| Formula | Space group | System | Theory | Remark | Result |
|---|---|---|---|---|---|
| In7GaP8 | F-43m | interstitial Bi | an ML model of the study of a defect (r²SCAN+rVV10, against HSE06's band edges) | further charges may be stable | defect formation enthalpy at mid-gap E$_F$ under the growth conditions most favourable to the defect 3.10 eV |
| In6MoO12 | R-3 | interstitial O, in the growth that favours it most | ML-r²SCAN with HSE06 band edges | further charges may be stable | ΔH$_f$ (E$_F$ = E$_{VBM}$ + E$_g$/2) 2.70 eV |
| Ga2 Ge1 Te1 | I-42d | In atom occupying a Ga lattice site (In$_{Ga}$), in the growth regime where the defect forms most readily | ML-r²SCAN+rVV10 with HSE06 band edges | further charges may be stable | ΔH$_f$ (E$_F$ = E$_{VBM}$ + E$_g$/2) 0.33 eV |
| P3 Sb1 Sn2 Zn2 | C2 | vacant P site (Va$_{P}$), in the growth regime where the defect forms most readily | ML-r²SCAN with HSE06 band edges | further charges may be stable | ΔH$_f$ (E$_F$ = E$_{VBM}$ + E$_g$/2) 1.29 eV |